# Estimates from a network trained on simulations for possibly hypothetical materials

BaPbS2 (P41212, tetragonal) was studied in ML-r2SCAN+rVV10, where its CBM effective mass equals 0.46 m_0. Within ML-r2SCAN+rVV10, without spin-orbit coupling, over all directions, Ba2EuH3O3F3 (Pnma) is found to have a CBM effective mass of 0.65 m_0. Na2IrSO6 (P-1, triclinic) was studied in ML-DFT-r2SCAN, where its CBM effective mass equals 16.3 m_0. Within ML-r2SCAN+rVV10, CuC2O4·3H2O (P-1, triclinic) is found to have a CBM effective mass of 20.9 m_0. TcP3 (Pnma, orthorhombic) was studied in ML-r2SCAN+rVV10, where its CBM effective mass equals 0.92 m_0. H2C3N3O6F2 (Cm, monoclinic) was studied in ML-r2SCAN+rVV10, where its CBM effective mass equals 9.8 m_0. Ti2PuN4 (C2/m, monoclinic) was studied in ML-DFT-r2SCAN, where its CBM effective mass equals 1.82 m_0. Cs16ZnSn8Au7 (I-4c2, tetragonal) was studied in ML-DFT-r2SCAN, where its CBM effective mass equals 1.35 m_0. Within ML-DFT-r2SCAN, SmWO4Cl (C2/m, monoclinic) is found to have a CBM effective mass of 1.40 m_0. YMgAuO3 (R-3m, rhombohedral) was studied in ML-DFT-r2SCAN, where its CBM effective mass equals 0.63 m_0. Within ML-r2SCAN+rVV10, N26H46Si2 (P-1, triclinic) is found to have a CBM effective mass of 0.62 m_0. Within ML-r2SCAN+rVV10, InTeSe4 (C2/c, monoclinic) is found to have a CBM effective mass of 0.92 m_0. Ag3F8 (P21/c, monoclinic) was studied in ML-DFT-r2SCAN, where its CBM effective mass equals 6.1 m_0. C13F5Cl4N2O (P-1, triclinic) was studied in ML-r2SCAN+rVV10, where its CBM effective mass equals 4.6 m_0. Nb12MoO33 (C2, monoclinic) was studied in ML-DFT-r2SCAN, where its CBM effective mass equals 0.90 m_0. Within ML-r2SCAN+U, Ba2MnV2O8(OH) (P21/m) is found to have a CBM effective mass of 5.5 m_0.